A fitted model's guesses for materials that may not exist.

Task: estimate the ML-r²SCAN+rVV10 result for In₆Sb₁₈Te₃₄Se₄₂ glass (at.%) (remark: a learned potential made the glass).
Answer: density 5.43 g/cm³

Task: estimate the ML-r²SCAN+rVV10 result for amorphous S68Zr32 oxide (remark: a learned potential made the glass).
Answer: density 3.51 g/cm³

Task: estimate the ML-r²SCAN+rVV10 result for HfO₂–SnO₂–SiO₂ glass (44 mol% HfO₂, 42 mol% SnO₂, 14 mol% SiO₂) (remark: a learned potential made the glass).
Answer: density 7.18 g/cm³

Task: estimate the ML-r2SCAN result for Ta₅₄Ti₃₃B₁₃ glass (at.%) (remark: a learned potential made the glass).
Answer: density 11.65 g/cm³

Task: estimate the ML-r²SCAN+rVV10 result for Sb₁₈Te₉Se₇₃ glass (at.%) (remark: a learned potential made the glass).
Answer: density 4.88 g/cm³

Task: estimate the ML-r²SCAN+rVV10 result for (ZnO)₀.₆₃(GeO₂)₀.₁₇(WO₃)₀.₁₁(ZrO₂)₀.₀₉ glass (remark: a learned potential made the glass).
Answer: density 5.63 g/cm³

Task: estimate the ML-r²SCAN+rVV10 result for Si₀.₉₆B₀.₀₄O₁.₇N₀.₁₉ glass (remark: a learned potential made the glass).
Answer: density 2.29 g/cm³

Task: estimate the ML-r²SCAN+rVV10 result for (Nb₂O₅)₀.₆₉(Bi₂O₃)₀.₃₁ glass (remark: a learned potential made the glass).
Answer: density 5.66 g/cm³

Q: What does ML-r²SCAN+rVV10 give for (Al₂O₃)₀.₃₄₄(SiO₂)₀.₄₇₃(P₂O₅)₀.₁₈₃ glass (remark: a learned potential made the glass)?
A: The density is 2.48 g/cm³.

Task: estimate the ML-r²SCAN+rVV10 result for As₂₆Sb₁₃Se₆₁ glass (at.%) (remark: a learned potential made the glass).
Answer: density 4.69 g/cm³

Q: What does ML-r²SCAN+rVV10 give for Si₁₆Sb₁₅Te₆₉ glass (at.%) (remark: a learned potential made the glass)?
A: The density is 5.13 g/cm³.

Q: What does ML-r²SCAN+rVV10 give for As₂₇Te₃₉Se₃₄ glass (at.%) (remark: a learned potential made the glass)?
A: The density is 5.03 g/cm³.

Task: estimate the ML-r2SCAN result for amorphous Cu59Mg25Si13Al3 (remark: a learned potential made the glass).
Answer: density 5.62 g/cm³

Task: estimate the ML-r²SCAN+rVV10 result for (SnO₂)₀.₅₆₆(Al₂O₃)₀.₁₄₅(SiO₂)₀.₂₂₉(Ga₂O₃)₀.₀₆ glass (remark: a learned potential made the glass).
Answer: density 4.96 g/cm³

Q: What does ML-r²SCAN+rVV10 give for Bi₂O₃–In₂O₃ glass (83 mol% Bi₂O₃, 17 mol% In₂O₃) (remark: a learned potential made the glass)?
A: The density is 8.11 g/cm³.

Task: estimate the ML-r²SCAN+rVV10 result for (SiO₂)₀.₈₁₇(Al₂O₃)₀.₁₁₂(B₂O₃)₀.₀₇₁ glass (remark: a learned potential made the glass).
Answer: density 2.24 g/cm³

Task: estimate the ML-r²SCAN+rVV10 result for (ZrO₂)₀.₅₈₂(La₂O₃)₀.₂₄₈(B₂O₃)₀.₁₇ glass (remark: a learned potential made the glass).
Answer: density 5.29 g/cm³

Q: What does ML-r²SCAN+rVV10 give for Si₀.₇₉B₀.₂₁O₀.₈₃N₀.₇₁ glass (remark: a learned potential made the glass)?
A: The density is 2.51 g/cm³.

Q: What does ML-r²SCAN+rVV10 give for amorphous Si59B41 oxynitride with 38% N (remark: a learned potential made the glass)?
A: The density is 2.29 g/cm³.

Q: What does ML-r²SCAN+rVV10 give for (ZrO₂)₀.₆₆₇(HfO₂)₀.₂₂₂(La₂O₃)₀.₁₁₁ glass (remark: a learned potential made the glass)?
A: The density is 6.43 g/cm³.

Q: What does ML-r²SCAN+rVV10 give for Si₀.₅Ge₀.₃₆Ca₀.₁₄O₁.₄₂N₀.₂₉ glass (remark: a learned potential made the glass)?
A: The density is 3.22 g/cm³.

Task: estimate the ML-r²SCAN+rVV10 result for Ge₁₁Sb₁₄Te₇₅ glass (at.%) (remark: a learned potential made the glass).
Answer: density 5.68 g/cm³

Task: estimate the ML-r²SCAN+rVV10 result for amorphous As34Ge32Te34 (remark: a learned potential made the glass).
Answer: density 5.24 g/cm³

Task: estimate the ML-r²SCAN+rVV10 result for Y₀.₅₅Al₀.₄₅O₀.₇₅N₀.₅ glass (remark: a learned potential made the glass).
Answer: density 4.34 g/cm³